Please note that all values here are machine-learned estimates of the indicated method's results, not actual calculations or measurements. Some random noise has been added.

When an interface between Tl (hcp) and SiGe(110) containing one Nb atom in an interstitial position (remark: an idealized interface) is treated with ML-predicted DFT-r2SCAN, the segregation energy (energy change on moving the dopant from inside the semiconductor to its most stable interface site) is -1.9 eV.
The binding energy (positive if they attract) (between neutral defects) obtained with ML-predicted DFT-HSE06 for a Ti–Co defect pair (Ti_i–Co_i) in diamond cubic Si is 1.3 eV.
The interfacial work of separation (both surfaces relaxed, impurity retained by the one that binds it more strongly) for Sb(0001) on Al2O3(100) (β-gallia structure) with 4.1 atoms/nm² of O where the two meet (remark: this method failed a lab check: a work of adhesion's change between two substrates), according to ML-predicted r²SCAN+rVV10, is 0.6 J m-2.
ML-predicted DFT-r2SCAN predicts the bulk-to-interface segregation energy for a single Zn atom replacing Ge at the interface that Ge(100) forms with HfSn (remark: an idealized interface) to be -1.2 eV.
Question: For vanadium replacing germanium complexed with phosphorus replacing silicon in zincblende SiGe (modeled as an ordered alloy), what is the E_bind for neutral defects (positive if bound) in ML-predicted DFT-HSE06? Answer: 1.7 eV.
We report the ML-predicted DFT-r2SCAN dopant segregation energy (best interface site relative to the semiconductor interior, negative if the interface is preferred) for substitutional In at the plane of contact between Pt (fcc) and Si(111) (remark: an idealized interface) as -2.26 eV.
